Predictions of a model fitted to DFT for real and hypothetical materials (not calculations).

## amorphous Ti42Nb35W14Si9 oxide
ML-r2SCAN with HSE06's shift results
remark: a learned potential made the glass; this method failed a lab check
estimated Tauc gap: 4.1 eV

## glassy Mg0.93Zr0.07Ox
ML-r2SCAN with HSE06's shift results
remark: a learned potential made the glass; this method failed a lab check
estimated Tauc gap: 4.5 eV

## glassy Sc0.42Si0.34Zn0.24O1.55
ML-r2SCAN with HSE06's shift results
remark: a learned potential made the glass; this method failed a lab check
estimated Tauc gap: 5.4 eV

## glassy Sn0.49In0.23Ga0.2Zn0.08O1.7
ML-r2SCAN with HSE06's shift results
remark: a learned potential made the glass; this method failed a lab check
estimated Tauc gap: 2.3 eV

## amorphous Si56La44 oxynitride with 50% N
ML-r2SCAN with HSE06's shift results
remark: a learned potential made the glass; this method failed a lab check
estimated Tauc gap: 4.0 eV

## glassy Hf0.72Mg0.28O1.72
ML-r2SCAN with HSE06's shift results
remark: a learned potential made the glass; this method failed a lab check
estimated Tauc gap: 5.6 eV

## glassy aluminum silicon oxynitride (Al0.54Si0.46O1.603N0.084)
ML-r2SCAN with HSE06's shift results
remark: a learned potential made the glass; this method failed a lab check
estimated Tauc gap: 6.0 eV

## amorphous Si61Co34Al5 oxynitride with 31% N
ML-r2SCAN with HSE06's shift results
remark: a learned potential made the glass; this method failed a lab check
estimated Tauc gap: 4.1 eV

## glassy Y0.36Al0.34W0.3O1.95
ML-r2SCAN with HSE06's shift results
remark: a learned potential made the glass; this method failed a lab check
estimated Tauc gap: 4.4 eV

## glassy aluminum barium boron oxynitride (Al0.53Ba0.43B0.04O0.539N0.497)
ML-r2SCAN with HSE06's shift results
remark: a learned potential made the glass; this method failed a lab check
estimated Tauc gap: 3.1 eV

## glassy Ge0.39Hf0.33Se0.28
ML-r2SCAN with HSE06's shift results
remark: a learned potential made the glass; this method failed a lab check
estimated Tauc gap: 1.8 eV

## glassy Si0.54B0.3K0.16O1.61
ML-r2SCAN with HSE06's shift results
remark: a learned potential made the glass; this method failed a lab check
estimated Tauc gap: 7.1 eV

## glassy La0.64Nb0.36O1.86
ML-r2SCAN with HSE06's shift results
remark: a learned potential made the glass; this method failed a lab check
estimated Tauc gap: 4.7 eV

## amorphous Cr73Ge27 oxide
ML-r2SCAN with HSE06's shift results
remark: a learned potential made the glass; this method failed a lab check
estimated Tauc gap: 3.8 eV

## amorphous B37Ge33Cr30 oxide
ML-r2SCAN with HSE06's shift results
remark: a learned potential made the glass; this method failed a lab check
estimated Tauc gap: 4.2 eV

## glassy Si0.43Y0.32Ta0.25O1.96
ML-r2SCAN with HSE06's shift results
remark: a learned potential made the glass; this method failed a lab check
estimated Tauc gap: 5.3 eV

## glassy As0.66Te0.34
ML-r2SCAN with HSE06's shift results
remark: a learned potential made the glass; this method failed a lab check
estimated Tauc gap: 0.7 eV

## amorphous Ge67Te33
ML-r2SCAN with HSE06's shift results
remark: a learned potential made the glass; this method failed a lab check
estimated Tauc gap: 0.3 eV

## amorphous Ge19Sn21Te51S9
ML-r2SCAN with HSE06's shift results
remark: a learned potential made the glass; this method failed a lab check
estimated Tauc gap: 0.4 eV

## glassy Y0.4Ti0.38Zr0.22O1.8
ML-r2SCAN with HSE06's shift results
remark: a learned potential made the glass; this method failed a lab check
estimated Tauc gap: 4.4 eV

## glassy silicon zirconium yttrium oxynitride (Si0.45Zr0.38Y0.17O0.766N0.766)
ML-r2SCAN with HSE06's shift results
remark: a learned potential made the glass; this method failed a lab check
estimated Tauc gap: 3.6 eV

## glassy Sn0.81Ta0.11Al0.08Ox
ML-r2SCAN with HSE06's shift results
remark: a learned potential made the glass; this method failed a lab check
estimated Tauc gap: 2.8 eV

## amorphous Si62Hf31La7 oxynitride with 24% N
ML-r2SCAN with HSE06's shift results
remark: a learned potential made the glass; this method failed a lab check
estimated Tauc gap: 4.7 eV

## glassy Al0.74Nb0.26O1.76
ML-r2SCAN with HSE06's shift results
remark: a learned potential made the glass; this method failed a lab check
estimated Tauc gap: 4.4 eV